## NdGaO3 in R-3c, Nd on Ga's site
ML-HSE06 results
remark: further charges may be stable; 4f levels left out
(0/+1) level relative to the valence band maximum: 0.76 eV